# Output of a DFT surrogate for known or invented materials (not first-principles results)

At the ML-r²SCAN level, the (001) face of K₂FeTe₂ [Ibam] (from the bulk band edges) shows an ionization potential of 3.1 eV. At the ML-r²SCAN level, the (111) face of LuSnF₇ [Cmcm] (from the bulk band edges) shows an ionization potential of 10.2 eV. At the ML-r²SCAN level, the (001) face of ScVO₄ [P2/c] (from the bulk band edges) shows an ionization potential of 8.0 eV. According to ML-r²SCAN+rVV10, the (010) surface of Ca6Th2Si3Te10S6 [Pmn21] (from the bulk band edges) has an ionization potential of 5.3 eV. At the ML-HSE06 level, the (100) face of SmLuS₃ [Pnma] (from the bulk band edges) (remark: 4f levels left out) shows an ionization potential of 6.5 eV. According to ML-HSE06, the (010) face of MgZnS₂ [Pmc2₁] (from the bulk band edges) has an ionization potential of 7.2 eV. According to ML-r²SCAN+rVV10, the (010) face of Ba₄MgSi₂N₆ [Fddd] (from the bulk band edges) has an ionization potential of 1.9 eV. According to ML-HSE06, the (111) face of BaMgSe₂ [Cmcm] (from the bulk band edges) has an ionization potential of 5.1 eV.